Estimated by a model fitted to DFT

Compound; Functional; Remark; Work of separation (WoS) [J/m^2]
rhombohedral Bi2Te2S (0001) with an orthorhombic BaPd (010) overlayer; ML-r2SCAN+rVV10; this method failed a lab check: work of separation; 0.79